Calculated results with some random noise added

## wurtzite GaN in No. 186, sulfur replacing nitrogen paired with aluminum replacing gallium
approximate HSE06 results
complex binding energy (Al_Ga (q = 0) + S_N (q = +1) ⇌ (Al_Ga–S_N) (q = +1), isolated defects minus complex): -0.11 eV

## zinc-blende GaAs in No. 216, sulfur replacing arsenic paired with nitrogen replacing arsenic
approximate HSE06 results
remark: the host may rearrange around N_As–S_As(-1)
complex binding energy (N_As (q = 0) + S_As (q = +1) + 2 e⁻ ⇌ (N_As–S_As) (q = -1), isolated defects minus complex): -0.02 eV

## zinc-blende SiGe in F-43m, As on Si's site next to a vacancy of Si, an ordered alloy
approximate HSE06 results
remark: As_Si–v_Si(+1) can rearrange into a lower defect
complex binding energy (As_Si (q = +1) + V_Si (q = 0) ⇌ (As_Si–V_Si) (q = +1), isolated defects minus complex): 0.37 eV

## wurtzite AlN, magnesium replacing aluminum paired with hafnium replacing aluminum
approximate HSE06 results
complex binding energy (Hf_Al (q = 0) + Mg_Al (q = -1) ⇌ (Hf_Al–Mg_Al) (q = -1), isolated defects minus complex): 0.37 eV

## α-SnO in No. 129, sodium replacing tin paired with potassium replacing tin
approximate HSE06 results
complex binding energy (neutral defects, isolated defects minus complex): -0.32 eV

## monoclinic ZrO2 in P21/c, La on Zr's site next to Ti on Zr's site
approximate HSE06 results
complex binding energy (La_Zr (q = -1) + Ti_Zr (q = 0) ⇌ (La_Zr–Ti_Zr) (q = -1), isolated defects minus complex): 0.39 eV

## cubic Sc2O3 in Ia-3, Zr on Sc's site next to a vacancy of O
approximate HSE06 results
complex binding energy (neutral defects, isolated defects minus complex): 0.43 eV

## beta-Ga2O3, nitrogen replacing oxygen paired with beryllium replacing gallium
approximate HSE06 results
complex binding energy (neutral defects, isolated defects minus complex): 0.35 eV